Approximate values from a learned model

formula & theory & remark & result \\
\hline
Nb$_3$Pt(100)/Cs$_2$PtC$_2$(10-10), coincidence cell 2 & ML-r²SCAN+rVV10 with HSE06 band edges & this method failed a lab check & electron barrier 0.5 eV \\
F-43m DyNiSb(110) on Pnma SrCaSi(100), fit 2 & ML-r²SCAN+rVV10 with HSE06 band edges & 4f levels left out & valence offset (film less substrate) 0.3 eV \\